Estimated by a model fitted to DFT

According to ML-r2SCAN+rVV10, R-3m CuAlO2(01-12) on Fdd2 Sr3P4(010) has a W_sep of 0.8 J/m². According to ML-r2SCAN+rVV10, tetragonal Mo5Ge3(101) deposited on hexagonal vanadium aluminum carbide (0001) has a W_sep of 5.03 J/m². At the ML-r2SCAN+rVV10 level, orthorhombic chromium monoboride (021) deposited on tetragonal zirconium dihydride (101) shows a W_sep of 4.07 J/m². At the ML-r2SCAN+rVV10 level, orthorhombic diniobium carbide (201) deposited on hexagonal hafnium diboride (10-11) shows a W_sep of 3.98 J/m². At the ML-r2SCAN+rVV10 level, orthorhombic FeAl3Si2(100) deposited on orthorhombic silicon diselenide (010) (remark: this method failed a lab check: work of separation) shows a W_sep of 0.35 J/m². At the ML-r2SCAN+rVV10 level, tetragonal dinickel boride (211) deposited on cubic Mo3Ga(110) shows a W_sep of 4.74 J/m². At the ML-r2SCAN+rVV10 level, tetragonal tin(101) deposited on rhombohedral strontium nitride iodide (0001) (remark: this method failed a lab check: work of separation) shows a W_sep of 0.23 J/m². According to ML-r2SCAN+rVV10, L12 NbIr3(100) deposited on trigonal tantalum hemicarbide (10-10) has a W_sep of 6.55 J/m². At the ML-r2SCAN+rVV10 level, cubic scandium dodecaboride (110) deposited on cubic magnesium germanide (110) (remark: this method failed a lab check: work of separation) shows a W_sep of 2.25 J/m². According to ML-r2SCAN+rVV10, cubic lanthanum(100) deposited on silica(100) [I-42d] (remark: this method failed a lab check: work of separation) has a W_sep of 2.87 J/m². At the ML-r2SCAN+rVV10 level, body-centered tetragonal indium(001) deposited on tetragonal yttrium pyrogermanate (001) (remark: this method failed a lab check: work of separation) shows a W_sep of 0.7 J/m². According to ML-r2SCAN+rVV10, bcc vanadium(110) deposited on hexagonal manganese bismuth (10-10) has a W_sep of 2.71 J/m². According to ML-r2SCAN+rVV10, orthorhombic chromium monoboride (111) deposited on orthorhombic nickel monosilicide (001) has a W_sep of 3.67 J/m². At the ML-r2SCAN+rVV10 level, rhombohedral arsenic(0001) deposited on orthorhombic strontium hydride (001) (remark: this method failed a lab check: work of separation) shows a W_sep of 0.53 J/m². At the ML-r2SCAN+rVV10 level, Au(001) on Sr-ended SrHfO3(010) (orthorhombic perovskite structure) (remark: this method failed a lab check: a work of adhesion's change between two substrates) shows a W_sep of 0.91 J/m². According to ML-r2SCAN+rVV10, Fm-3m Li3Sb(110) on R-3m CuInO2(01-12) has a W_sep of 1.02 J/m².